Estimated by a model fitted to DFT

Within ML-HSE06 hybrid DFT, Be on Hf's site next to interstitial O in monoclinic HfO2 (P21/c) is found to have a complex binding energy (neutral defects, energy released on pairing) of 1.93 eV.